# Machine-learning estimates for real and hypothetical materials

Calculations on Ag3Co10Ni26Sr9 (R3m, no. 160) with ML-r2SCAN meta-GGA yield an estimated band gap of 0.00 eV.
With ML-HSE06 + SOC, we obtain for the Ga0.4375In0.5625As/In0.4375Al0.5Ga0.0625As0.75Sb0.25 interface, strained to In0.5Al0.5As (001) (remark: this method failed a lab check) an electron barrier from the first layer into the second of 0.61 eV.
Calculations on BO2Y (Pm, no. 6) with ML-r2SCAN meta-GGA yield an electronic permittivity by r2SCAN of 5.91.
With ML-r²SCAN+rVV10 with HSE06 band edges, we obtain for F-43m InAs (110)/P6_3/mmc YCuO2 (11-20) a valence offset (film less substrate) of 1.18 eV.
With ML-r2SCAN meta-GGA, we obtain for a single Ga ↔ Mg site swap in Ga5Mg4Sn (P4/mmm, no. 123) (charge: 0) an energy to exchange two nearby atoms of 0.16 eV.
With ML-r2SCAN meta-GGA, we obtain for the (010) surface of C2LaNi (Cc, no. 9) a surface energy of 1.26 J/m2.
Calculations on the (010) surface of CdZn2S3 (Cc) with ML-r2SCAN meta-GGA yield an ionization energy of 6.31 eV.
Calculations on the (101) surface of C13H12N2O2 (Cc) with ML-BEEF-vdW, on RPBE's structures yield an adsorption energy of CO by BEEF-vdW of -0.17 eV.
With an ML model of a learned potential, we obtain for amorphous As20Ga7S73 a density of 2.67 g/cm³.
Calculations on the SrTi0.25Hf0.75O3/Pb0.5Sr0.5TiO3 interface, strained to Ca0.5Pb0.5HfO3 (001) with an ML model of a dielectric-dependent hybrid + SOC (remark: this method failed a lab check) yield an electron barrier from the first layer into the second of -1.00 eV.
With ML-r2SCAN meta-GGA, we obtain for Ge3STe5 (P2_1/c, no. 14) (temperature: 300) a mean lattice thermal conductivity with one isotope of each element at 300 K by the Boltzmann equation in r2SCAN of 0.58 W/(m K).
Calculations on the (110) surface of FeH2LiO6P2 (I-42d, no. 122) with ML-r²SCAN+U yield a surface energy of 0.54 J/m2.
Calculations on Si in dilute solid solution in Re (P6_3/mmc, no. 194) with ML-r2SCAN meta-GGA yield a heat of solution from its element of 0.02 eV.
With ML-r²SCAN+rVV10 with HSE06 band edges, we obtain for the v_F defect in C20H14F4I2N4O2 (P-1, no. 2) (remark: further charges may be stable) a transition level above valence band (+1/0) of 0.71 eV.
With ML-r²SCAN+rVV10 with HSE06 band edges, we obtain for the v_As defect in Al2AsP (R3m, no. 160) (remark: further charges may be stable) a transition level above valence band (0/-1) of 1.42 eV.
With ML-r2SCAN meta-GGA, we obtain for amorphous SiO2/HfO2 with an oxide layer of 75% Na and 25% B (remark: a learned potential made the glass; this method failed a lab check; the HfO2 is largely crystalline) a threshold shift of -1.374 V.
Calculations on the AgNbO3/KTaO3 interface, strained to GdScO3 (001) with an ML model of a dielectric-dependent hybrid + SOC (remark: this method failed a lab check) yield a hole barrier from the first layer into the second of 0.90 eV.
With ML-r²SCAN with HSE06 band edges, we obtain for the MoPt2Si3/GaN (0001) contact (remark: this method failed a lab check) an electron barrier of 0.82 eV.
Calculations on C2Ca2Co3GeLa (Fmm2, no. 42) with ML-r2SCAN meta-GGA yield a phonon-limited resistivity at 300 K of 64 μΩ cm.
Calculations on Ba3Ca2Mg20Te20S5 (Cm) (at 300 K) with ML-r²SCAN+rVV10 yield an isotopically pure lattice thermal conductivity of 1.06 W/(m K).
With ML-r2SCAN meta-GGA, we obtain for the Ca5Si3/ZnO (0001) contact an interface energy of -2.69 J/m².
Calculations on the (01-12) surface of OReSc3 (R-3c, no. 167) with an ML model of the study of adsorption in HSE06+D4 (starting from r²SCAN's structures) yield an adsorption energy of N by HSE06+D4 of -2.50 eV.
Calculations on S3Se2Te3Zn7 (I-4m2, no. 119) with ML-r2SCAN meta-GGA yield a bulk modulus of 58 GPa.
With ML-r2SCAN meta-GGA, we obtain for F6GePd (R-3, no. 148) (temperature: 300 K) an isotopically pure lattice thermal conductivity of 7.9 W/(m K).